| Crystal | Space group | Case | Method | H adsorption energy (BEEF-vdW) [eV] |
|---|---|---|---|---|
| LaZrC2 | Fd-3m | (100) surface | ML-BEEF-vdW, on RPBE's structures | -1.0 |